Surrogate-model predictions

NdPt₂(110) [Fd3̄m]/GaN(112̄0) [P6₃mc] junction / ML-estimated r2SCAN+rVV10 (remark: this method failed a lab check: work of separation) / work of separation 2.29 J/m²
AlInP₂(100) [P4̄m2] [zincblende (110)]/Sr₂In₂O₅(100) [Ima2] junction / ML-estimated r2SCAN+rVV10 / work of separation 2.86 J/m²
PdTe(101̄0) [P6₃/mmc]/MgCu₂(110) [Fd3̄m] junction / ML-estimated r2SCAN+rVV10 / work of separation 1.81 J/m²
Al(111) [Fm3̄m]/PbS(100) [Fm3̄m] junction / ML-estimated r2SCAN+rVV10 (remark: this method failed a lab check: work of separation) / work of separation 0.82 J/m²
TiSi₂(021) [Cmcm]/TaAs(001) [I4₁md] junction / ML-estimated r2SCAN+rVV10 / work of separation 4.13 J/m²
P63/mmc Hf(0001) on R-3m Sr3V2O8(01-12) / ML-estimated r2SCAN+rVV10 (remark: this method failed a lab check: work of separation) / work of separation 1.79 J/m²
ScPO₄(100) [I4₁/amd]/BaZnF₄(010) [Cmc2₁] junction / ML-estimated r2SCAN+rVV10 / work of separation 0.73 J/m²
CoPt(101) [P4/mmm]/Sr₂NI(101̄4) [R3̄m] junction / ML-estimated r2SCAN+rVV10 (remark: this method failed a lab check: work of separation) / work of separation 1.09 J/m²
Ta₃Al₂C(100) [P4₁32]/NaH(100) [Fm3̄m] junction / ML-estimated r2SCAN+rVV10 (remark: this method failed a lab check: work of separation) / work of separation 1.33 J/m²
Fm-3m BaF2(111) on Pna21 CdP2(100) / ML-estimated r2SCAN+rVV10 / work of separation 0.38 J/m²
NbTe₂(201̄) [C2/m]/Cu(110) [Fm3̄m] junction / ML-estimated r2SCAN+rVV10 / work of separation 1.3 J/m²
FeCo(110) [Pm3̄m]/Fe(100) [Im3̄m] junction / ML-estimated r2SCAN+rVV10 / work of separation 4.68 J/m²